formula & space group & method & reflectance at 633 nm [%] \\
\hline
orthorhombic CaScPtIn & #38 & ML-r²SCAN & 54 \\
trigonal CaMgPtCd & #156 & ML-r²SCAN & 67 \\
Rb3Ba2La4Cu2Sn2Os & C2/m & ML-r²SCAN & 44 \\
orthorhombic NiAs2Pt12Rh3W8 & #42 & ML-r²SCAN & 60 \\